Surrogate-model predictions for real and hypothetical materials.

crystal, method, remark, W_sep [J/m^2]
nickel germanide (111) covered by CuZn(110), ML-r²SCAN+rVV10, this method failed a lab check, 2.47
Ir(001) on CaF2(111) (fluorite structure), ML-r²SCAN+rVV10, this method failed a lab check, 0.55
aluminum fluoride (011̄2) covered by iridium(111), ML-r²SCAN+rVV10, this method failed a lab check, 0.38
CuZn(110) on MgAl2O4(001) (spinel structure), ML-r²SCAN+rVV10, this method failed a lab check, 0.58
barium oxide (110) covered by copper(001), ML-r²SCAN+rVV10, this method failed a lab check, 1.14
gallium phosphate (011̄2) covered by potassium(110), ML-r²SCAN+rVV10, this method failed a lab check, 1.24
Pd-terminated PdCoO₂(0001) covered by Cu₃Au(111), ML-r²SCAN+rVV10, this method failed a lab check, 3.90
CuPd(110) on NiGe(011) (MnP structure), ML-r²SCAN+rVV10, this method failed a lab check, 2.87
potassium tantalate (110) covered by CuZn(110), ML-r²SCAN+rVV10, this method failed a lab check, 0.73
Al-terminated vanadium aluminum carbide (0001) covered by iron(110), ML-r²SCAN+rVV10, this method failed a lab check, 4.13
RuAl(110) on Nb2O5(100) (B-type pentoxide structure), ML-r²SCAN+rVV10, this method failed a lab check, 1.46
Mo-terminated dimolybdenum boride (001) covered by nickel(001), ML-r²SCAN+rVV10, this method failed a lab check, 5.39
Pd(111) on V-ended V3Si(001) (A15 structure), ML-r²SCAN+rVV10, this method failed a lab check, 4.81
Cu3Au(111) on Nb2O5(111) (B-type pentoxide structure), ML-r²SCAN+rVV10, this method failed a lab check, 0.80
brookite-type titanium dioxide (110) covered by nickel monoaluminide (110), ML-r²SCAN+rVV10, this method failed a lab check, 0.95
zirconium disilicide (001) covered by iridium(111), ML-r²SCAN+rVV10, this method failed a lab check, 4.61
lithium carbonate (001) covered by indium(101), ML-r²SCAN+rVV10, this method failed a lab check, 0.29
Tl(0001) on Mo2C(110) (ζ-Fe2N structure), ML-r²SCAN+rVV10, this method failed a lab check, 2.05
Al-terminated Ti₂AlC(0001) covered by molybdenum(110), ML-r²SCAN+rVV10, this method failed a lab check, 4.26
aluminum nitride (101̄0) covered by nickel(001), ML-r²SCAN+rVV10, this method failed a lab check, 2.84
Al(111) on CoO-ended PtCoO2(01−11) (delafossite structure), ML-r²SCAN+rVV10, this method failed a lab check, 3.16
Ti-terminated Ti₂SC(0001) covered by iridium(111), ML-r²SCAN+rVV10, this method failed a lab check, 6.02
zirconium monosilicide (111) covered by indium(101), ML-r²SCAN+rVV10, this method failed a lab check, 1.68
barium fluoride (111) covered by cobalt aluminide (110), ML-r²SCAN+rVV10, this method failed a lab check, 0.53